ML-DFT (r2SCAN) gives the (110) surface of Ti2Pd (I4/mmm) a work function Φ of 4.1 eV.
ML-r²SCAN+rVV10 with HSE06 band edges gives N_Te in HgTe4Zn3 (Pmn2_1) (defect formation energy minimized over growth conditions) (remark: further charges may be stable) an energy of defect formation with the Fermi level at the gap centre of 2.7 eV.